Surrogate-model predictions

When the nearest-neighbour configuration of a single Ti atom replacing Si and an extra K atom between lattice sites in 4H-SiC (P63mc) is calculated with ML-HSE06 (remark: shallow levels aren't counted), the thermodynamic +1/0 level above the valence band is 2.45 eV.